Machine-learning estimates, not calculations

ML-predicted r2SCAN+rVV10 run on orthorhombic RuP₂(010) covered by tetragonal Ta₂B(101) (remark: this method failed a lab check: work of separation) finished: work of separation = 3.62 J/m²
ML-predicted r2SCAN+rVV10 run on rhombohedral PtTe(0001) covered by CsCl-type YAg(111) finished: work of separation = 1.85 J/m²
ML-predicted r2SCAN+rVV10 run on F-43m CdS(110) on Fm-3m Li2Te(110) finished: work of separation = 0.44 J/m²
ML-predicted r2SCAN+rVV10 run on Cu3Au-type NbIr₃(111) covered by cubic SrHg(110) finished: work of separation = 2.66 J/m²
ML-predicted r2SCAN+rVV10 run on body-centered cubic Mo(100) covered by B32 LiGa(100) finished: work of separation = 3.8 J/m²
ML-predicted r2SCAN+rVV10 run on scheelite-type CaZnF₄(001) covered by tetragonal FeNi(001) (remark: this method failed a lab check: work of separation) finished: work of separation = 1.1 J/m²
ML-predicted r2SCAN+rVV10 run on cubic TiC(100) covered by cubic YH₂(111) finished: work of separation = 2.16 J/m²
ML-predicted r2SCAN+rVV10 run on rhombohedral AgInO₂(011̄2) covered by ζ-Fe2N-type V₂C(111) (remark: this method failed a lab check: work of separation) finished: work of separation = 2.94 J/m²